Q: What does ML-r²SCAN+rVV10 give for Ag2Se (silver selenide) [#164]?
A: The G-modulus is 12.3 GPa.

Q: What does ML-r²SCAN give for Cd and V on each other's sites in V2Cd2MoPt4Rh8 [I-4m2] (charge: 0)?
A: The ΔE for site exchange of a nearby atom pair is 0.23 eV.

Task: estimate the ML-r²SCAN result for intermetallic LaHf2Zn4Pd26 [#140].
Answer: formation energy -0.49 eV/atom

Q: What does ML-HSE06 give for Ba6Te5Se [#12]?
A: The electronic contribution to the dielectric constant is 5.16.

Task: estimate the ML-r²SCAN+U result for Ag3IrI2F6 [#12] (remark: without LO-TO splitting).
Answer: ω_max(Γ) 501 cm⁻¹

Task: estimate the ML-r²SCAN result for Si3Se5S [P21/c] (temperature: 300).
Answer: mean κ_lat at room temperature with no phonon–isotope scattering (r2SCAN phonon BTE) 1.37 W/m·K

Q: What does ML-r²SCAN with HSE06 band edges give for an As vacancy defect (VAs) in K2Be2In3As5 (potassium beryllium indium arsenide) [#216] (remark: further charges may be stable)?
A: The (0/-) level relative to the valence band maximum is 0.73 eV.

Task: estimate the ML-r²SCAN+rVV10 result for KSbSeS [#160].
Answer: estimated E_gap 1.18 eV

Q: What does ML-r²SCAN give for Ba in Cu at 800 K?
A: The GB segregation free energy is -2.27 eV.

Task: estimate the ML-r²SCAN+rVV10 with HSE06 band edges result for Ir(111) deposited on BaO-terminated BaSnO3(001) (cubic perovskite type).
Answer: n-SBH 0.33 eV

Task: estimate the ML-r²SCAN+rVV10 result for a single manganese impurity atom in Sb [#166].
Answer: heat of solution with respect to the pure elemental solute 0.63 eV

Q: What does ML-r²SCAN+rVV10 give for the PdBi2–monolayer phosphorene interface?
A: The unrelaxed work of separation W_sep is 0.42 J/m^2.

Q: What does ML-r²SCAN+rVV10 give for amorphous Si58B33O9 (at.%, 2.577 g/cm3) (remark: a learned potential made the glass)?
A: The Young's modulus of elasticity is 156 GPa.

Q: What does ML-r²SCAN+rVV10 give for a two-layer Ta2PtS6 slab (remark: this method failed a lab check)?
A: The work of separation W_sep is 0.342 J/m^2.

Q: What does ML-r²SCAN+rVV10 give for the cubic NaCl(100)/hexagonal CdSe(10-10) interface (remark: this method failed a lab check)?
A: The W_sep is 0.23 J/m^2.

Task: estimate the ML-r²SCAN result for La2AlSi4AgTe7 [#6].
Answer: total (electronic + ionic) dielectric constant 26.3

Task: estimate the ML-r²SCAN result for W4C3 (tungsten carbide) [#12].
Answer: formation energy 0.04 eV/atom

Q: What does ML-r²SCAN and r²SCAN+rVV10 give for BaAg2ThO4 (barium silver thorium oxide) [#23]?
A: The electronic contribution to the dielectric constant is 4.90.

Q: What does ML-r²SCAN give for RbTa3O8 (rubidium tantalum oxide) [#11]?
A: The electronic contribution to the dielectric constant from r2SCAN is 3.82.

Q: What does ML-HSE06 with spin–orbit coupling give for In0.5Ga0.5P/In0.125Al0.875P on In0.375Ga0.625As(001) (remark: this method failed a lab check)?
A: The valence band step from In0.125Al0.875P to In0.5Ga0.5P is 0.30 eV.

Task: estimate the ML-HSE06 result for Ca5ZnMo3N7 (calcium zinc molybdenum nitride) [#166].
Answer: estimated E_gap 0.00 eV

Q: What does ML-r²SCAN+rVV10 give for the rhombohedral InF3(01-12)/monoclinic NbSb2(10-1) interface (remark: this method failed a lab check)?
A: The W_sep is 0.71 J/m^2.

Task: estimate the ML-r²SCAN with HSE06 band edges result for Zr2Pd on a SiGe(001) substrate (remark: this method failed a lab check).
Answer: n-SBH 0.46 eV

Q: What does ML-r²SCAN+rVV10 with HSE06 band edges give for the VSe2–monolayer WSi2N4 interface (remark: this method failed a lab check)?
A: The n-SBH is 2.17 eV.

Q: What does ML-r²SCAN+rVV10 give for BSc2Se4 [#2]?
A: The hole effective mass mp* is 1.04 mₑ.

Q: What does ML-r²SCAN with HSE06 band edges give for AuCu on a Si(110) substrate (remark: this method failed a lab check)?
A: The n-SBH is 0.66 eV.

Task: estimate the ML-r²SCAN+rVV10 with HSE06 band edges result for Hg vacancy in Cu2HgSiTe2S2 [C2] (in the growth that favours it most) (remark: further charges may be stable).
Answer: formation energy with the Fermi level at midgap 0.69 eV

Q: What does ML-GW (G₀W₀@r²SCAN) give for Al8Ga4As3N9 [#9]?
A: The estimated E_gap is 3.39 eV.

Q: What does ML-HSE06 give for the (001) surface plane of BaMg2O3 (barium magnesium oxide) [#71] (from the bulk band edges)?
A: The VBM depth below vacuum is 4.45 eV.

Task: estimate the ML-r²SCAN+rVV10 result for amorphous (ZrO2)0.527(Ta2O5)0.162(BaO)0.275(Y2O3)0.036 (remark: a learned potential made the glass).
Answer: Young's modulus of elasticity 87 GPa

Task: estimate the ML-r²SCAN result for HfV4P5 (hafnium vanadium phosphide) [#123].
Answer: estimated E_gap 0.00 eV

Task: estimate the ML-r²SCAN+rVV10 with HSE06 band edges result for the cubic BP(110)/scheelite-type HfGeO4(103) interface.
Answer: valence band step from HfGeO4 to BP 3.03 eV